crystal	space group	system	method	site-exchange energy for two neighboring atoms [eV]
hexagonal cupric telluride	P63/mmc, no. 194	copper–tellurium anti-site defect pair, charge: 0	ML-r2SCAN+rVV10	2.6
tetragonal Pt5InP	P4/mmm, no. 123	indium–platinum anti-site defect pair, charge: 0	ML-r2SCAN	2.7
triclinic Ca2Al3O8	P-1, no. 2	calcium–aluminum anti-site defect pair, charge: 0	ML-r2SCAN+U	2.4
monoclinic Ni4PtSe8	C2/m, no. 12	platinum–nickel anti-site defect pair, charge: 0	ML-r2SCAN	0.3
trigonal Zr5TaC6	P-3m1, no. 164	zirconium–tantalum anti-site defect pair, charge: 0	ML-r2SCAN	0.0
orthorhombic Ag3In	Pmmn, no. 59	indium–silver anti-site defect pair, charge: 0	ML-r2SCAN	0.3
Ta3Al2N	P4132	Al and Ta on each other's sites, charge: 0	ML-r2SCAN	2.5
CaAg	Cmcm	Ag and Ca on each other's sites, charge: 0	ML-r2SCAN	2.0
orthorhombic NiLu2O4	Pnma, no. 62	nickel–lutetium anti-site defect pair, charge: 0	ML-r2SCAN	1.6
GaSb	P63mc	Ga and Sb on each other's sites, charge: 0	ML-r2SCAN	1.3
hexagonal Ta2RhC	P63/mmc, no. 194	rhodium–tantalum anti-site defect pair, charge: 0	ML-r2SCAN	2.6
orthorhombic TiNb5FeGe3C3	Pmmn, no. 59	iron–titanium anti-site defect pair, charge: 0	ML-r2SCAN	1.3
Nb7Al4C4	Immm	Al and Nb on each other's sites, charge: 0	ML-r2SCAN	2.6
tetragonal Co3Ni	I4/mmm, no. 139	nickel–cobalt anti-site defect pair, charge: 0	ML-r2SCAN	0.0
FePd	P4/mmm	Fe and Pd on each other's sites, charge: 0	ML-r2SCAN	0.5
Nb2RhS5	Cmcm	Rh and Nb on each other's sites, charge: 0	ML-r2SCAN+rVV10	2.0